These calculated values have been blurred a little, so none is exact

According to approximate HSE06, a La_Hf substitution next to Y on the Hf site in baddeleyite-type HfO2 (remark: the host may rearrange around La_Hf–Y_Hf(0)) has a 0/-2 level, VBM-referenced of 2.08 eV.

According to approximate HSE06, the S_N substitutional defect and the N interstitial side by side in wurtzite GaN (P63mc) has a neutral complex dissociation energy of 1.02 eV.